Formula & Space group & Case & Method & Remark & E_vac − E_VBM [eV] \\
\hline
Zn3In2S6 & P3m1 & (01-12) surface, from the bulk band edges & ML-r²SCAN+rVV10 & - & 5.55 \\
MnO6SrTl2 & C2/m & (001) slab, from the bulk band edges & ML-r²SCAN+U & - & 4.08 \\
MgNa2S4Si & Pc & (010) slab, from the bulk band edges & ML-HSE06 & - & 6.54 \\
delta-strontium metasilicate & - & (010) slab, from the bulk band edges & ML-HSE06 & - & 6.44 \\
BiKNb2O7 & Pmc21 & (102) slab, from the bulk band edges & ML-r2SCAN & - & 6.91 \\
potassium aluminium molybdate & P-3m1 & (01-12) slab, from the bulk band edges & ML-r2SCAN & - & 8.41 \\
Al2CuHO4 & P21/m & (100) slab, from the bulk band edges & ML-HSE06 & - & 5.21 \\
ZnGe2Sb2Se6 & P63mc & (21-30) surface, from the bulk band edges & ML-r²SCAN+rVV10 & - & 4.94 \\
CuF11Hf2Na & P-1 & (010) slab, from the bulk band edges & ML-HSE06 & - & 9.59 \\
terbium pentaphosphide & P21/m & (001) slab, from the bulk band edges & ML-r2SCAN & 4f levels left out & 4.59 \\
Bi7O9Rb3Se3 & P63 & (10-10) slab, from the bulk band edges & ML-HSE06 & - & 5.03 \\
disodium peroxide & C2/m & (001) slab, from the bulk band edges & ML-HSE06 & - & 3.61 \\
TlBH4 & P42/nmc & (001) surface, from the bulk band edges & ML-r2SCAN & - & 6.11 \\
C13H11NO3S & P-1 & (010) surface, from the bulk band edges & ML-HSE06 & - & 5.92 \\
Ca4O6Pt & R-3c & (11-20) slab, from the bulk band edges & ML-HSE06 & - & 4.79 \\
Cd7Te6O19 & C2/m & (100) surface, from the bulk band edges & ML-HSE06 & - & 6.65 \\